Rough figures, taken from calculations and perturbed at random.

If you need the n-SBH change for the boron impurity occupying silicon site 1 in plane 2, surrounded by 4 Si, at an amorphous Y0.33Si0.67 contact on silicon (sample 4), approximate HSE06 with spin–orbit coupling gives 0.5 eV.
The approximate r²SCAN (VASP, relaxed) functional places the n-SBH change for the indium impurity occupying silicon site 1 in plane 2, surrounded by 4 Si, at an amorphous Ti0.33Si0.67 contact on silicon (sample 1) at about 0.23 eV.
Within approximate r²SCAN (VASP, relaxed), the n-SBH change for the sulfur impurity occupying silicon site 1 in plane 1, surrounded by 4 Si, at an amorphous Ti0.33Si0.67 contact on silicon (sample 4) comes to -0.5 eV.
Next is S_i in the a-Hf0.50Si0.50 layer of a contact to Si (site 3, coordination 1 Hf + 5 Si, sample 4), where approximate r²SCAN (VASP, relaxed) puts the n-SBH change at -0.05 eV.
We consider the sulfur dopant replacing germanium at site 8 of atomic plane 5 (coordinated by 1 Ge and 3 Si) at the interface between Si0.5Ge0.5 and amorphous Ti0.50(Si,Ge)0.50, wide sample 3, for which the approximate r²SCAN (VASP, relaxed) n-SBH change is -0.59 eV.
For the As impurity occupying Si site 8 in the amorphous Ti0.62Si0.38 contact film on Si (sample 1, neighbouring atoms: 6 Ti and 2 Si), the n-SBH change at the approximate HSE06 (VASP, unrelaxed, k points: 4) level of theory is -0.1 eV.
In approximate r²SCAN (Ansatz, on VASP's structure), the n-SBH change associated with Ga for Si in the film (site 1, with 2 Ti and 4 Si as neighbours) at a contact of amorphous Ti0.50Si0.50 on Si, sample 6 is about 0.0 eV.
Within approximate r²SCAN (VASP, relaxed), the n-SBH change for As for Si in plane 1 (site 4, with 3 Ti and 3 Si as neighbours) at a contact of amorphous Ti0.50Si0.50 on Si, wide sample 1 comes to 0.01 eV.
Note on substitutional Al on Ge site 3 (4 Ti, 2 Ge and 1 Si neighbors) in the amorphous Ti0.50(Si,Ge)0.50 contact film on Si0.5Ge0.5 (sample 4): n-SBH change with approximate HSE06 with spin–orbit coupling is 0.05 eV.
Approximate r²SCAN (VASP, relaxed, spin orbit: False) predicts the n-SBH change for B_Si at the a-Hf0.50Si0.50/Si contact (sample 1, plane 2, site 4, neighbours: 1 Hf, 4 Si) to be 0.3 eV.
Within the approximate HSE06 with spin–orbit coupling approximation, the n-SBH change for In_Si at the a-Hf0.50Si0.50/Si contact (sample 3, plane 2, site 1, neighbours: 1 Hf, 4 Si) takes the value 0.35 eV.
Our approximate r²SCAN (VASP, relaxed, spin orbit: False) estimate of the n-SBH change for Sb_i in the a-Ti0.50Si0.50 layer of a contact to Si (site 1, coordination 3 Ti + 5 Si, sample 11) is about 0.0 eV.
The approximate r²SCAN (VASP, relaxed) prediction for the n-SBH change of B_i in the a-Ti0.50Si0.50 layer of a contact to Si (site 2, coordination 1 Ti + 2 Si, sample 4) is 0.17 eV.
Entry for an amorphous Ti0.50(Si,Ge)0.50 contact on Si0.5Ge0.5 (sample 3) with Se next to 1 Ti, 4 Ge and 4 Si atoms at void site 1 of the film: approximate HSE06 with spin–orbit coupling n-SBH change = -0.01 eV.
Density functional theory with approximate HSE06 with spin–orbit coupling puts the n-SBH change for Sn for Si in plane 4 (site 1, with 4 Si as neighbours) at a contact of amorphous Ti0.50Si0.50 on Si, sample 14 at -0.13 eV.
Applied to B in a void of the film (site 2, with 1 Ti as neighbours) at a contact of amorphous Ti0.33(Si,Ge)0.67 on Si0.5Ge0.5, sample 4, approximate r²SCAN (Ansatz, unrelaxed, k points: 4) gives the n-SBH change as about 0.0 eV.
Method: approximate r²SCAN (VASP, relaxed, cutoff ev: 500, datasets: semicore); property: n-SBH change; structure: C_Si at the a-Ti0.50Si0.50/Si contact (sample 4, plane 1, site 3, neighbours: 2 Ti, 3 Si); value: -0.02 eV.
In the case of the aluminum impurity occupying silicon site 4 in plane 3, surrounded by 4 Si, at an amorphous Ti0.33Si0.67 contact on silicon (sample 2), the n-SBH change from approximate r²SCAN (VASP, relaxed) is about 0.5 eV.
